| crystal | space group | case | theory | migration barrier [eV] |
|---|---|---|---|---|
| Sr5Ta4O15 | P-3c1 | Sr migration by the vacancy mechanism, charge: 2, path: the easiest | ML-r2SCAN on a learned potential's paths | 0.69 |
| Cs2Zn2CdTe3Se2 | Cmc21, no. 36 | Zn diffusion via vacancies, ion charge: 2, path: the easiest | ML-HSE06 on a learned potential's paths | 0.84 |
| BaSrYScO5 | Imma | Sr migration by the vacancy mechanism, charge: 2, path: the easiest | ML-r2SCAN on a learned potential's paths | 2.20 |
| CdIn2SnO6 | R3, no. 146 | migration of the Cd interstitial, ion charge: 2, path: the easiest | ML-HSE06 on a learned potential's paths | 1.05 |
| titania | Pnma, no. 62 | O diffusion via vacancies, path: the easiest | ML-r2SCAN+U on a learned potential's paths | 0.72 |
| CuInSe2 | I-42d | Cu migration by the vacancy mechanism, path: the easiest | ML-r2SCAN on a learned potential's paths | 1.08 |
| YTa3O9 | Pnma | O migration by the vacancy mechanism, charge: -2, path: the easiest | ML-r2SCAN on a learned potential's paths | 0.71 |
| Hf9TaN7 | P2/m, no. 10 | N diffusion via vacancies, path: the easiest | ML-r2SCAN on a learned potential's paths | 3.21 |
| SrAg3GaSe4 | P21 | Se migration by the interstitial mechanism, path: the easiest | ML-r2SCAN+rVV10 on a learned potential's paths | 0.40 |
| Hf5Ge3 | I4/mcm | Hf migration by the vacancy mechanism, path: the easiest | ML-r2SCAN on a learned potential's paths | 1.27 |
| Sc2S | P42/mnm, no. 136 | S diffusion via vacancies, path: the easiest | ML-r2SCAN on a learned potential's paths | 2.45 |
| AgCdSI | Pmma | Ag migration by the vacancy mechanism, charge: 1, path: the easiest | ML-HSE06 on a learned potential's paths | 0.27 |